Estimates for ideal, clean interfaces

| Formula | Method | Interfacial work of separation [J m⁻²] |
|---|---|---|
| Y₄C₅(100) [Pbam]/Li(100) [Im-3m] stack | estimated r2SCAN+rVV10 | 1.41 |
| Ti₆O(10-10) [P-31c]/Mo₃Ge(100) [Pm-3n] stack | estimated r2SCAN+rVV10 | 4.86 |
| InBi(001) [P4/nmm]/NbC(100) [Fm-3m] stack | estimated r2SCAN+rVV10 | 0.76 |
| P-421m BaS3(001) on I-42m Zr3GeO8(001) | estimated r2SCAN+rVV10 | 0.66 |